Estimated by a model fitted to DFT

{"compound": "In2O3", "space_group": "Ia-3", "system": "C migration by the interstitial mechanism, bixbyite, charge +4", "method": "ML-predicted r²SCAN", "migration barrier [eV]": 1.77}